Properties predicted by machine learning for real and hypothetical materials.

Formula & Method & Interface energy [J/m²] \\
\hline
Ta$_2$AlC/Si(001), with interfacial Pd & ML-DFT (r2SCAN) & 0.59 \\
V$_2$C/O-terminated diamond(001) & ML-DFT (r2SCAN) & -2.78 \\
ZrPt3 on Cd2SeTe(110) & ML-DFT (r2SCAN) & 1.08 \\
PdSn$_3$/CdS(000$\bar{1}$) & ML-DFT (r2SCAN) & 0.48 \\
HfZn$_2$/CdZnTe$_2$(110) & ML-DFT (r2SCAN) & 0.74 \\
PtGe/N-terminated diamond(111) & ML-DFT (r2SCAN) & 4.59 \\
Ir/AlGaN$_2$(0001) & ML-DFT (r2SCAN) & 1.46 \\
Ca$_3$Au/SiGe(110) & ML-DFT (r2SCAN) & -0.29 \\
HfSi$_2$/β-Ga$_2$O$_3$($\bar{2}$01) & ML-DFT (r2SCAN) & -2.35 \\
Cr$_3$Ge/CdSe(0001) & ML-DFT (r2SCAN) & 1.38 \\
Rh$_2$Si/CdTe(001) & ML-DFT (r2SCAN) & 1.14 \\
Fe$_5$Si$_3$/Si(001), with interfacial Al & ML-DFT (r2SCAN) & 1.69 \\